Machine-learning estimates, not calculations

{"compound": "P63/mmc Ru(10-11) on a Fm-3m ZrC(100) substrate", "method": "ML-predicted r2SCAN+rVV10", "work of separation [J/m²]": 3.4}
{"compound": "P6322 Ni3N(0001) on I4/mmm MoSi2(110)", "method": "ML-predicted r2SCAN+rVV10", "work of separation [J/m²]": 4.8}
{"compound": "P63/mmc V2AlC(0001) on a Pnma PtGe(001) substrate", "method": "ML-predicted r2SCAN+rVV10", "work of separation [J/m²]": 3.8}
{"compound": "I41md NbAs(001) on a Pm-3m TiTc(100) substrate", "method": "ML-predicted r2SCAN+rVV10", "work of separation [J/m²]": 4.9}
{"compound": "Pm-3m FeCo(110) on a P42/mnm RuO2(100) substrate", "method": "ML-predicted r2SCAN+rVV10", "work of separation [J/m²]": 3.2}
{"compound": "Pm-3m ZrIr3(100) on P63/m Nb3Se4(10-10)", "method": "ML-predicted r2SCAN+rVV10", "work of separation [J/m²]": 2.4}
{"compound": "P6/mmm BaAg5(11-21) on Fm-3m RbI(110)", "method": "ML-predicted r2SCAN+rVV10", "remark": "this method failed a lab check: work of separation", "work of separation [J/m²]": 0.4}
{"compound": "Sc(0001) on a ScN(001) (rock salt structure) substrate", "method": "ML-predicted r2SCAN+rVV10", "remark": "this method failed its lab check", "work of separation [J/m²]": 2}
{"compound": "I41md TaP(101) on I41/amd HfSiO4(100)", "method": "ML-predicted r2SCAN+rVV10", "remark": "this method failed a lab check: work of separation", "work of separation [J/m²]": 1.4}
{"compound": "I4/mcm Ta2B(001) on I41md NbP(101)", "method": "ML-predicted r2SCAN+rVV10", "work of separation [J/m²]": 4.4}
{"compound": "P6/mmm YB2(10-11) on a Pmn21 WTe2(001) substrate", "method": "ML-predicted r2SCAN+rVV10", "work of separation [J/m²]": 1}
{"compound": "I4/m Ta4N5(001) on Fm-3m ZrC(100)", "method": "ML-predicted r2SCAN+rVV10", "work of separation [J/m²]": 2.7}
{"compound": "P-3m1 CaMg2N2(10-11) on an Immm K2PtS2(001) substrate", "method": "ML-predicted r2SCAN+rVV10", "work of separation [J/m²]": 0.6}
{"compound": "P-6m2 WC(11-20) on a P-3m1 SiTe2(0001) substrate", "method": "ML-predicted r2SCAN+rVV10", "work of separation [J/m²]": 1.8}
{"compound": "P4/mmm MnPd(001) on an I4/mmm Pt2Si(112) substrate", "method": "ML-predicted r2SCAN+rVV10", "work of separation [J/m²]": 3.5}
{"compound": "Pnma Sr2Si(001) on a Pmc21 AlGaN2(100) [wurtzite (11-20)] substrate", "method": "ML-predicted r2SCAN+rVV10", "work of separation [J/m²]": 1.5}
{"compound": "R-3m Ti8C5(01-12) on a Pm-3m TiRe(100) substrate", "method": "ML-predicted r2SCAN+rVV10", "work of separation [J/m²]": 6.4}
{"compound": "P63/mmc GaS(0001) on a P63/mmc MoSe2(0001) substrate", "method": "ML-predicted r2SCAN+rVV10", "work of separation [J/m²]": 0.3}
{"compound": "P63/mmc Ti2GaC(0001) on I4/mmm TiGa3(112)", "method": "ML-predicted r2SCAN+rVV10", "work of separation [J/m²]": 3.9}
{"compound": "Fm-3m Pt(110) on a P42/mnm CrO2(100) substrate", "method": "ML-predicted r2SCAN+rVV10", "work of separation [J/m²]": 1.8}
{"compound": "Pm-3m MgAu(110) on P21/m ZrSe3(001)", "method": "ML-predicted r2SCAN+rVV10", "remark": "this method failed a lab check: work of separation", "work of separation [J/m²]": 1}
{"compound": "Pm-3m NiAl(110) on a Pa-3 CuS2(100) substrate", "method": "ML-predicted r2SCAN+rVV10", "work of separation [J/m²]": 1.3}
{"compound": "Im-3m Mo(110) on Pm-3m TmTl(110)", "method": "ML-predicted r2SCAN+rVV10", "work of separation [J/m²]": 3.1}
{"compound": "Fm-3m YH2(110) on R-3c InF3(10-14)", "method": "ML-predicted r2SCAN+rVV10", "remark": "this method failed a lab check: work of separation", "work of separation [J/m²]": 3.1}
{"compound": "Fm-3m Rh(111) on a Fd-3m LaNi2(110) substrate", "method": "ML-predicted r2SCAN+rVV10", "work of separation [J/m²]": 4.1}
{"compound": "Fm-3m Yb(111) on P63/m Nb3S4(11-20)", "method": "ML-predicted r2SCAN+rVV10", "work of separation [J/m²]": 1.8}
{"compound": "Fd-3m C(111) on a F-43m BN(111)B substrate", "method": "ML-predicted r2SCAN+rVV10", "work of separation [J/m²]": 4.7}
{"compound": "Fd-3m LaRh2(110) on a Pnma Co2Si(100) substrate", "method": "ML-predicted r2SCAN+rVV10", "work of separation [J/m²]": 4}
{"compound": "P4/nmm SrTiN2(001) on a Fm-3m LiF(100) substrate", "method": "ML-predicted r2SCAN+rVV10", "work of separation [J/m²]": 0.6}
{"compound": "Fd-3m LiZn(111) on R-3m PdCoO2(01-12)", "method": "ML-predicted r2SCAN+rVV10", "work of separation [J/m²]": 1.9}
{"compound": "Pm-3m CuAu3(110) on Fm-3m Pd(110)", "method": "ML-predicted r2SCAN+rVV10", "work of separation [J/m²]": 4}
{"compound": "Rh(111) on YF3(111) (β-YF3 structure)", "method": "ML-predicted r2SCAN+rVV10", "remark": "this method failed a lab check: a work of adhesion's change between two substrates", "work of separation [J/m²]": 0.7}